Estimates from a network trained on simulations for possibly hypothetical materials (not calculations)

Q: What does ML-LDA give for the (100) surface of Sr5Ni2 in C2/c?
A: The work function is 2.63 eV.

Q: What does ML-r²SCAN+rVV10 with HSE06 band edges give for a film of sodium chloride (110) on yttrium orthosilicate (11-1)?
A: The VBO (NaCl − Y<sub>2</sub>SiO<sub>5</sub>) is -0.49 eV.

Task: estimate the ML-r²SCAN+rVV10 with HSE06 band edges result for P3121 BeF2(10-10) on Fm-3m RbCl(100).
Answer: VBO (BeF<sub>2</sub> − RbCl) -3.68 eV

Task: estimate the ML-r²SCAN+rVV10 result for amorphous Si50La43Zr7 oxide (remark: a learned potential made the glass).
Answer: formation energy relative to the pure elements -3.42 eV/atom